amorphous Si36Ni64 at 2.505 g/cm³ / ML-r²SCAN+rVV10 (remark: a learned potential made the glass) / Young's modulus 171 GPa